Estimated by a model fitted to DFT

According to surrogate r2SCAN+rVV10, the Fm-3m LaBi(100)/Pmc21 ScAlN2(010) [wurtzite (10-10)] interface (remark: this method failed a lab check: work of separation) has a work of separation of 1.06 J m⁻². According to surrogate r2SCAN+rVV10, I41/a CaMoO4(001) on F-43m BN(100) has a work of separation of 2.76 J m⁻². According to surrogate r2SCAN+rVV10, the P63/mmc MnSb(10-10)/Pm-3m FeRh(111) interface has a work of separation of 2.97 J m⁻². At the surrogate r2SCAN+rVV10 level, the I4/mcm TiSb2(110)/P63/mmc RhTe(10-10) interface shows a work of separation of 1.52 J m⁻². According to surrogate r2SCAN+rVV10, the Pm-3m Sc3InN(110)/Fm-3m Rb2S(110) interface (remark: this method failed a lab check: work of separation) has a work of separation of 0.86 J m⁻². At the surrogate r2SCAN+rVV10 level, the Pm-3m YPd3(111)/P-6m2 WN(10-10) interface shows a work of separation of 2.03 J m⁻². At the surrogate r2SCAN+rVV10 level, the I41/amd LuPO4(110)/P-3m1 AgScSe2(10-12) interface shows a work of separation of 0.43 J m⁻². At the surrogate r2SCAN+rVV10 level, the Pm-3m ZrRu(111)/P6/mmm SrPd5(10-10) interface shows a work of separation of 4.14 J m⁻². At the surrogate r2SCAN+rVV10 level, the P63/mcm Ti5Si3(0001)/Pm-3n Nb3Pt(111) interface shows a work of separation of 4.79 J m⁻². At the surrogate r2SCAN+rVV10 level, the Fd-3m ScNi2(110)/Fm-3m Co(100) interface shows a work of separation of 4.05 J m⁻². According to surrogate r2SCAN+rVV10, I41/amd LuPO4(100) on P2/c ZnWO4(110) has a work of separation of 0.84 J m⁻². According to surrogate r2SCAN+rVV10, the R-3m PtTe(0001)/Fm-3m HgF2(111) interface (remark: this method failed a lab check: work of separation) has a work of separation of 0.79 J m⁻². At the surrogate r2SCAN+rVV10 level, the F-43m GaAs(111)B/I4/mmm La2O2Te(101) interface shows a work of separation of 1.13 J m⁻². At the surrogate r2SCAN+rVV10 level, Ama2 Sr2SnS4(100) on Pn-3m Cu2O(110) shows a work of separation of 1.15 J m⁻². According to surrogate r2SCAN+rVV10, the P63/mmc Nb2AlC(0001)/Pnma NaMgF3(001) interface (remark: this method failed a lab check: work of separation) has a work of separation of 1.07 J m⁻². At the surrogate r2SCAN+rVV10 level, the I4/mmm TiGa3(101)/I4/mmm TiAl3(001) interface shows a work of separation of 3.05 J m⁻². According to surrogate r2SCAN+rVV10, the P63/mmc PdTe(10-10)/I4/mmm Sm2O2Te(103) interface (remark: this method failed a lab check: work of separation) has a work of separation of 0.57 J m⁻². According to surrogate r2SCAN+rVV10, the P63/mmc PtSb(10-10)/P6/mmm HfB2(11-20) interface has a work of separation of 2.35 J m⁻². According to surrogate r2SCAN+rVV10, the P6/mmm LaGa2(0001)/Fm-3m Cs2SnCl6(111) interface (remark: this method failed a lab check: work of separation) has a work of separation of 2.63 J m⁻². According to surrogate r2SCAN+rVV10, the Fm-3m ScSb(100)/Pm-3m Na3OCl(100) interface (remark: this method failed a lab check: work of separation) has a work of separation of 0.95 J m⁻². According to surrogate r2SCAN+rVV10, the P63/mmc Ru2B3(10-12)/I41/a BaMoO4(101) interface (remark: this method failed a lab check: work of separation) has a work of separation of 1.25 J m⁻². According to surrogate r2SCAN+rVV10, the Pnma SrSnO3(010)/F-43m AlP(100) interface has a work of separation of 2.01 J m⁻². According to surrogate r2SCAN+rVV10, the Pmmn Ag3Sn(001)/Cmc21 WP2(010) interface has a work of separation of 1.21 J m⁻². At the surrogate r2SCAN+rVV10 level, the Fm-3m Rh(111)/Cmc21 BaZnF4(110) interface (remark: this method failed a lab check: work of separation) shows a work of separation of 0.64 J m⁻².